Task: estimate the ML-r2SCAN with HSE06's shift result for amorphous Sn₅₆Li₂₉Se₁₅ (remark: a learned potential made the glass; this method failed a lab check).
Answer: predicted optical gap E_opt from Tauc extrapolation 0.75 eV